Estimates, from a fitted model

Columns: ML-estimated bandgap [electron volts]; ML-estimated θ_D [K]; ML-estimated thermal conductivity [W/m·K]
Ge0.26Ba0.74Sb2Te4: 0.42 163 0.52
Sr0.24K2Be2Hg0.76I8: 3.1 111 0.38
SnTi6Er6BaS24: 1.0 307 0.76
H7C2SN4Cl0.3Br0.7: 4.2 235 1.3
Cs4SO5: 4.6 163 0.68
Cd0.99Cu0.01S: 2.4 217 11
Lu0.1Yb0.9VO4: 3.8 424 4.1
Ir2Zn3MgNd4O14: 1.0 382 2.3
ErPrO3 [#62]: 5.4 405 2.1
Bi2Ba3S6: 1.4 208 0.70
Li3GaB1.98Cs0.02O6: 5.7 550 4.3
Cs2AgBi0.6Sb0.4Br6: 2.1 138 0.33
Hg2.97Cu0.03AsClO4 [#198]: 2.8 174 0.9
KLu7S11: 2.4 248 2.3
Sn2SbSe2F3: 1.9 182 1.1
HoFe0.8Cr0.2O3: 2.0 472 3.4